Compound  Space group  Method  Ordinary index no at 589 nm (E ⊥ c)
tetragonal Cs2PbBrCl3  I4mm, #107  ML-r²SCAN+rVV10 shifted to the HSE06 gap  1.9
trigonal Sr2(OH)2BrCl  P3m1, #156  ML-r²SCAN shifted to the HSE06 gap with spin–orbit coupling  1.7
tetragonal ordered Mg0.5Cd0.5SnAs2  I-4, #82  ML-r²SCAN+rVV10 shifted to the HSE06 gap  4.0
tetragonal Ca2SeF2  I4/mmm, #139  ML-r²SCAN shifted to the HSE06 gap  2.1
rhombohedral Na2PaI6  R-3, #148  ML-r²SCAN+rVV10 shifted to the HSE06 gap  2.0
trigonal Cs2LaDyS4  P-3m1, #164  ML-r²SCAN+rVV10 shifted to the HSE06 gap  2.3
TaOF3  P42/mnm  ML-r²SCAN+rVV10 shifted to the HSE06 gap  1.7
trigonal Ag2In4O7  P-31m, #162  ML-r²SCAN shifted to the HSE06 gap  2.2